Machine-learning estimates for known or invented materials:

With ML-r2SCAN, we obtain for tetragonal La₁₂Ga₂NiAg₉ (space group P4/mmm) a quasi-static Q_LSPR (−ε1/ε2) at 633 nm of 0.20. With ML-HSE06, we obtain for TaON (space group P21/c) a linear birefringence of 0.229. With ML-r2SCAN+rVV10, we obtain for monoclinic CaAl₂Br₈ (space group P2/c) an elastic tensor component C66 of 4.7 GPa. With ML-r2SCAN+rVV10, we obtain for ZrNOS (space group P21/m) a predicted band-gap energy (incl. SOC) of 1.89 eV. Calculations on monoclinic Cr(S₂O₅)(SO₄) (space group Cc) with ML-r2SCAN yield an energy offset ΔE to the next same-spin valence band of 0.010 eV. With ML-r2SCAN shifted to the HSE06 gap, we obtain for rhombohedral SnZrF₆ (space group R-3) a refractive index in the long-wavelength limit of 1.61. Calculations on monoclinic NiGe₂Br₆ (space group C2/m) with ML-HSE06 yield a predicted smallest direct gap of 2.93 eV. Calculations on monoclinic K₃Na₄Mn₉P₁₂O₅₀ (space group P2₁) with ML-r2SCAN+U yield a ∂Eg/∂p of 13 meV/GPa. With ML-r2SCAN shifted to the HSE06 gap+SOC, we obtain for triclinic Tl₁₀Hg₃Cl₁₆ (space group P-1) a RI at 589 nm (along c) of 2.21. With ML-r2SCAN+rVV10 shifted to the HSE06 gap, we obtain for monoclinic C₄H₁₅ClO₁₂Si₅ (space group P2₁) a limiting efficiency of a 0.5-micrometre-thick solar cell based on the direct absorption spectrum of 0.0 %. With ML-r2SCAN with HSE06 band edges, we obtain for an As-for-O substitution in orthorhombic LaScO₃ (lanthanum scandate) (space group Pnma) (in the growth that favours it most) (remark: further charges may be stable) a formation energy in the 0 charge state with the Fermi level at the valence band maximum of 3.79 eV. Calculations on CaSc2O4 (space group P1) with ML-r2SCAN yield a bulk modulus of 146 GPa.